Neural-network predictions for materials that may not exist (not calculations):

ML-HSE06+SOC predicts that the GaAs0.625Sb0.375/Cd0.3125Mg0.6875S0.9375Se0.0625 interface, coherently strained to (110)-oriented Ge (remark: this method failed a lab check) has a barrier height for holes going from GaAs0.625Sb0.375 to Cd0.3125Mg0.6875S0.9375Se0.0625 of 2.54 eV.

ML-r²SCAN+rVV10 predicts that a-Mg–In–W–O (33 at.% Mg, 6.6 at.% In, 4.4 at.% W and 56 at.% O) (remark: a learned potential made the glass) has a mass per unit volume of 4.53 g/cm³.

ML-HSE06+SOC gives In0.5625Ga0.4375As/Al0.5625Ga0.4375As0.9375Sb0.0625 on GaAs(001) (remark: this method failed a lab check) a barrier height for holes going from In0.5625Ga0.4375As to Al0.5625Ga0.4375As0.9375Sb0.0625 of 0.37 eV.

ML-r²SCAN gives HfInGa2 (space group P2/m, No. 10) a plasma frequency ωp of 5.21 eV.

ML-r²SCAN+rVV10 with HSE06 band edges gives SrN6(001) deposited on PrOI(001) (remark: 4f levels left out) a barrier height for holes going from SrN6 to PrOI of -0.58 eV.

ML-r²SCAN+rVV10 gives Hg2MgTe3 (space group P-1) (at 300 K) a κL (isotopically pure) of 0.40 W/(m·K).

ML-r²SCAN+U+rVV10 predicts that ordered Zn0.25Mg0.75O (space group I4/mmm, No. 139) has a bulk elastic modulus of 178 GPa.

ML-r²SCAN with HSE06's shift predicts that a-AsSbTeS (atomic ratio As:Sb:Te:S = 13:60:10:17) (remark: a learned potential made the glass; this method failed a lab check) has a predicted Tauc gap energy ET of 0.33 eV.